{"formula": "Ga5As3Te3", "sg": "Pmm2", "xc": "ML-r2SCAN+rVV10", "predicted band gap [eV]": 0.23}
{"formula": "Na2MgP2O7", "sg": "P21/c", "xc": "ML-r2SCAN", "predicted band gap [eV]": 5.82}
{"formula": "MnTiVSe2S2", "sg": "Cm", "xc": "ML-r2SCAN+rVV10", "predicted band gap [eV]": 0.17}
{"formula": "CaAuTl", "sg": "Pnma", "xc": "ML-r2SCAN", "predicted band gap [eV]": 0.00}
{"formula": "Sm6Be7Hg14Os5Au6", "sg": "P63/mcm", "xc": "ML-r2SCAN", "remark": "4f levels left out", "predicted band gap [eV]": 0.00}
{"formula": "Pt2HfSi", "sg": "Fm-3m", "xc": "ML-r2SCAN", "predicted band gap [eV]": 0.00}
{"formula": "CsNi2Ba3Ag2Zr2Te6", "sg": "Cmm2", "xc": "ML-r2SCAN+rVV10", "predicted band gap [eV]": 0.00}
{"formula": "CoSi9", "sg": "R-3m", "xc": "ML-r2SCAN", "predicted band gap [eV]": 0.00}
{"formula": "NiCr2(PO4)2", "sg": "P-1", "xc": "ML-r2SCAN+U", "predicted band gap [eV]": 1.87}
{"formula": "LuBiPb", "sg": "P212121", "xc": "ML-r2SCAN", "predicted band gap [eV]": 0.00}
{"formula": "ZrTa3AlCr", "sg": "Cmmm", "xc": "ML-r2SCAN", "predicted band gap [eV]": 0.00}
{"formula": "KBr2F", "sg": "C222", "xc": "ML-r2SCAN+rVV10", "predicted band gap [eV]": 1.95}